Surrogate-model predictions

- BeO, interstitial Mo carrying total charge +2, wurtzite: ML-estimated r2SCAN migration energy 1.9 eV
- BAs (F-43m), interstitial copper diffusion, zinc-blende, charge 0: ML-estimated r2SCAN long-range migration barrier 1.03 eV